Machine-learning estimates, not calculations

The nearest-neighbour pair of one Ti atom in place of a host Zn atom and interstitial Cu in wurtzite ZnO was studied in ML-predicted HSE06 (remark: shallow levels aren't counted), where its (+4/+3) level measured from the valence band maximum equals 0.17 eV.
The C_Al substitutional defect directly beside a single Ti atom replacing La in rhombohedral LaAlO3 (R-3c) was studied in ML-predicted HSE06 (remark: shallow levels aren't counted), where its +4/+3 level, VBM-referenced equals 0.25 eV.
Within surrogate HSE06, Ge on Ti's site next to Hf on Ti's site in rutile TiO2 (P42/mnm) is found to have a binding energy of the complex formed via Ge_Ti(0) + Hf_Ti(0) → Ge_Ti–Hf_Ti(0) of -0.07 eV.
Within ML-predicted HSE06, a Na_i interstitial beside Pd substituting for Ge in germanium (remark: shallow levels aren't counted) is found to have a (+1/0) level measured from the valence band maximum of 0.16 eV.
Within ML-estimated HSE06, the complex formed by a Mg dopant on an Al site and vanadium in an interstitial position in alpha-aluminium oxide (#167) is found to have an association energy (Mg_Al⁻ + vanadiumᵢ⁻ → (Mg_Al-vanadiumᵢ)²⁻, > 0 is attractive) of -0.16 eV.
Within estimated HSE06, interstitial Mn next to a N_i interstitial in wurtzite AlN is found to have a E_B (neutral) of 2.81 eV.
Cu on the Ga site paired with a Ga vacancy [+1] in zinc-blende GaSb was studied in estimated r2SCAN, where its diffusion barrier equals 1.42 eV.
Ca at a W site paired with Cu substituting for W in bulk 2H-WS2 was studied in surrogate HSE06, where its reaction energy gain for Ca_W(-1) + Cu_W(0) → Ca_W–Cu_W(-1) equals 1.25 eV.